These calculated values have been blurred a little, so none is exact

Crystal; System; Method; Remark; Pairing energy for neutral defects (> 0 is attractive) [eV]
monoclinic hafnium dioxide; Sr replacing Hf neighboring Al replacing Hf; approximate hybrid DFT (HSE06); "the host may rearrange around Al_Hf–Sr_Hf(0); the host may rearrange around Sr_Hf(0)"; 1.47